| Crystal | Symmetry | Case | Method | E_ads(N) from RPBE [eV] |
|---|---|---|---|---|
| La2PtAgGe4 (lanthanum platinum silver germanide) | #38 | (100)-oriented surface | ML-RPBE | -0.28 |